Estimates, from a fitted model

For each compound: ML-estimated formation energy [eV/atom]; ML-estimated Debye characteristic temperature [K]
VN₄ | 0.12, 400
Na3Pr3Pd2Se4Cl24 | -1.42, 170
TlZnF₃ | -2.32, 290
Zr₅Tl₃ | -0.33, 230
Li₂SiNi₃As₆O₂₁ | -1.68, 480
Rb₂Sb₈Se₁₃ | -0.42, 160
La₃Pb | -0.52, 160
Cd₃Ir | -0.04, 210
Gd₂TeS₆ | -1.33, 240
Fe₀.₀₆Cr₁.₉₄O₃ | -2.33, 690
WB₂₂ | -0.08, 1000
Sr₄.₈₅Zr₃Cd₀.₁₅F₂₂ | -4.11, 340
YZr₂ | -0.06, 260
SrGa | -0.45, 230
H₂RuF₆ | -1.81, 270
Zr5Ga3 | -0.59, 340
KW₃ | 0.33, 240
Tb₅N₃ (P6₃/mcm, No. 193) | -1.46, 310
AlErO₃ | -3.77, 600
MgBi | -0.27, 160
LaTl₂OF₃ | -2.79, 180
Br₇CsFeSn₂ | -1.06, 130
Ce2Ge3Se3S3 | -1.21, 240
S₂SiK₄O₁₀ | -2.26, 360